Machine-learning estimates, not calculations

With estimated HSE06, we obtain for the As–N complex (As_O–N_O) in polar orthorhombic HfO₂ (Pca2₁, orthorhombic) a binding energy (positive if they attract) (between neutral defects) of 1.88 eV.
Calculations on Re migration by the interstitial mechanism in GaN (P63mc) (wurtzite, charge +1) with surrogate r²SCAN yield a migration barrier of 1.55 eV.